Output of a DFT surrogate for possibly hypothetical materials (not calculations).

When monoclinic TiAg2Au [No. 10] is calculated with ML-r²SCAN, the estimated band gap is 0.00 eV.